Calculated results with some random noise added

4H-SiC (P63mc), substitutional As on the Si site adjacent to one B atom in place of a host C atom by approximate HSE06 → binding energy in the neutral charge state 3.53 eV